Estimates, from a fitted model

Columns: ML-estimated Debye temperature Θ_D [K]; ML-estimated room-temperature thermal conductivity [W/(m K)]
SrDyCuSb₃: 214 10.9
OsNi₄: 416 33.9
Re3Ge6.8Ga0.2: 429 13.0
LaGa3: 287 22.4
ErCu₄Ge₄Ru₅: 337 8.0
Ge0.4Ir1.6: 291 12.4
BaGe₃Mg: 267 3.38
Dy₃As₃Pt₂O₁₆: 379 3.95